Estimated by a model fitted to DFT

monoclinic HfO2, nearest-neighbor pair of nitrogen substituting for oxygen and hafnium at an oxygen site | ML-predicted HSE06 | fixed-charge binding energy (q = +5) 2.61 eV